Surrogate-model predictions

AlB2(10-12)/Mo3Al2C(100) / surrogate r²SCAN+rVV10 / ideal work of separation 3.41 J m⁻²
Nb3Pt(110)/Bi12SiO20(110) / surrogate r²SCAN+rVV10 (remark: this method failed a lab check: work of separation) / ideal work of separation 3.35 J m⁻²
TaN(10-10) [P-6m2]/Ge(110) / surrogate r²SCAN+rVV10 (remark: this method failed a lab check: work of separation) / ideal work of separation 1.15 J m⁻²
P63/mmc VP(10-10) on Pm-3m LuPd(111) / surrogate r²SCAN+rVV10 / ideal work of separation 2.8 J m⁻²
Rh(001)/HfSiO4(101) interface / surrogate r²SCAN+rVV10 (remark: this method failed a lab check: a work of adhesion's change between two substrates) / ideal work of separation 1.82 J m⁻²
P4/mmm NbRu(101) on P4/mbm Nb3Si2(110) / surrogate r²SCAN+rVV10 / ideal work of separation 4.52 J m⁻²
Pnma ZrPtGe(001) on P63/mmc ScTe(10-10) / surrogate r²SCAN+rVV10 / ideal work of separation 1.58 J m⁻²
CoGe(100)/LiTa3O8(110) / surrogate r²SCAN+rVV10 (remark: this method failed a lab check: work of separation) / ideal work of separation 0.68 J m⁻²
Ni(111)/KBr(100) / surrogate r²SCAN+rVV10 (remark: this method failed a lab check: work of separation) / ideal work of separation 0.44 J m⁻²
Pm-3m Cu3Au(111) on P63/mmc Cr2AlC(0001) / surrogate r²SCAN+rVV10 / ideal work of separation 3.85 J m⁻²
Pb(111)/YVO4(110) interface / surrogate r²SCAN+rVV10 (remark: this method failed a lab check: a work of adhesion's change between two substrates) / ideal work of separation 0.45 J m⁻²
R-3c Ti2O3(01-12) on Pm-3m HoRh(100) / surrogate r²SCAN+rVV10 / ideal work of separation 2.65 J m⁻²
hexagonal CdSe(11-20)/MgSc2S4(110) / surrogate r²SCAN+rVV10 / ideal work of separation 0.62 J m⁻²
Cmcm ScGe2(010) on P-31m PbSb2O6(11-20) / surrogate r²SCAN+rVV10 (remark: this method failed a lab check: work of separation) / ideal work of separation 3.11 J m⁻²
Ti8C5(01-12)/SrSe(100) / surrogate r²SCAN+rVV10 (remark: this method failed a lab check: work of separation) / ideal work of separation 0.87 J m⁻²
RuAl(100)/Cu3Sn(021) / surrogate r²SCAN+rVV10 / ideal work of separation 3.89 J m⁻²
ScSb(100)/YRh2(100) / surrogate r²SCAN+rVV10 / ideal work of separation 2.19 J m⁻²
Mo3Ga(100)/Rb2O(100) / surrogate r²SCAN+rVV10 (remark: this method failed a lab check: work of separation) / ideal work of separation 0.84 J m⁻²
I41md TaP(101) on P6/mmm YCo5(11-21) / surrogate r²SCAN+rVV10 / ideal work of separation 3.98 J m⁻²
hexagonal NbN(10-12)/TiAlN2(001) [rock salt (100)] / surrogate r²SCAN+rVV10 / ideal work of separation 3.68 J m⁻²
α-W(100)/Ba5Sb4(100) / surrogate r²SCAN+rVV10 (remark: this method failed a lab check: work of separation) / ideal work of separation 2.22 J m⁻²
LuIr2(100)/Nb3Al2C(100) / surrogate r²SCAN+rVV10 / ideal work of separation 4.53 J m⁻²
DyH2(111)/MgPSe3(0001) / surrogate r²SCAN+rVV10 (remark: this method failed a lab check: work of separation) / ideal work of separation 1.15 J m⁻²
BaSiN2(010)/rhombohedral LaAlO3(10-14) / surrogate r²SCAN+rVV10 / ideal work of separation 0.69 J m⁻²
Pd(001)/Sc2O3(110) interface / surrogate r²SCAN+rVV10 (remark: this method failed a lab check: a work of adhesion's change between two substrates) / ideal work of separation 1.34 J m⁻²
Ni3Se2(10-11)/ZrSiO4(110) / surrogate r²SCAN+rVV10 (remark: this method failed a lab check: work of separation) / ideal work of separation 0.41 J m⁻²
ScSi(111)/ThP(100) / surrogate r²SCAN+rVV10 / ideal work of separation 1.58 J m⁻²
Ag(111)/LaRu2(111) / surrogate r²SCAN+rVV10 / ideal work of separation 1.96 J m⁻²
ScSe(100)/SrSnO3(001) / surrogate r²SCAN+rVV10 (remark: this method failed a lab check: work of separation) / ideal work of separation 2.44 J m⁻²
CoSn2(101)/AlF3(11-20) / surrogate r²SCAN+rVV10 (remark: this method failed a lab check: work of separation) / ideal work of separation 0.28 J m⁻²
AlInN2(110) [wurtzite (10-10)]/MgPSe3(0001) / surrogate r²SCAN+rVV10 / ideal work of separation 0.51 J m⁻²
InSb(111)A/RuAl2(001) / surrogate r²SCAN+rVV10 / ideal work of separation 1.65 J m⁻²